These calculated values have been blurred a little, so none is exact

According to approximate HSE06, substitutional aluminum on the hafnium site paired with substitutional calcium on the hafnium site (Al_Hf–Ca_Hf) in monoclinic HfO2 has a binding energy E_b for Al_Hf[−] + Ca_Hf[2−] → (Al_Hf–Ca_Hf)[3−] (positive = bound) of -0.27 eV.